Approximate values from a learned model (not first-principles results)

La2AcO3 (P-3m1) by ML-HSE06 → estimated VBM–CBM gap 0.0 eV
Ac3 Ba2 H1 N2 O2 (I4/mmm) by ML-HSE06 → estimated VBM–CBM gap 0.0 eV
copper titanium molybdenum sulfide CuTiMoS₄ (Imma) by ML-HSE06 → estimated VBM–CBM gap 0.0 eV
MgMo2N6 (P42/mnm) by ML-HSE06 → estimated VBM–CBM gap 0.0 eV
zinc cadmium telluride Zn₂CdTe₃ (Cc) by ML-HSE06+D3 → estimated VBM–CBM gap 2.0 eV
La6 Si2 Sn1 Te3 (C2/m) by ML-HSE06 → estimated VBM–CBM gap 0.0 eV
As4 Be1 Ge2 N6 P2 Zn5 (I4̄) by ML-DD-r2SCANH with spin-orbit coupling → estimated VBM–CBM gap 1.9 eV
Ag3 I6 K9 P2 (R3̄m) by ML-HSE06 → estimated VBM–CBM gap 2.3 eV
Cl6 Cu1 Mn2 O18 (P2₁) by ML-HSE06 → estimated VBM–CBM gap 2.5 eV
Ba1 F22 Fr1 Ge2 H6 P1 (P1) by ML-GW (G0W0 from r2SCAN) → estimated VBM–CBM gap 11.1 eV
Pr₅Tl₃ intermetallic (Cmmm) by ML-HSE06 (remark: 4f levels left out) → estimated VBM–CBM gap 0.0 eV
rubidium manganese phosphide RbMnP (P4/nmm) by ML-HSE06 → estimated VBM–CBM gap 1.8 eV
Be16 O1 Te31 Zn16 (C2) by ML-HSEsol → estimated VBM–CBM gap 2.5 eV
Ag3 Ga3 Li1 Na1 S10 Sb2 (P2₁) by ML-HSE06 → estimated VBM–CBM gap 2.7 eV
Ta7Al4S10 (Im-3m) by ML-HSE06 → estimated VBM–CBM gap 0.0 eV
cesium lutetium oxide Cs₃LuO₃ (P2₁/c) by ML-HSE06 → estimated VBM–CBM gap 3.7 eV